{"compound": "Rb2CeIn2Se6", "space_group": "No. 12", "method": "ML-r2SCAN+rVV10", "distance to the next valence band [eV]": 0.013}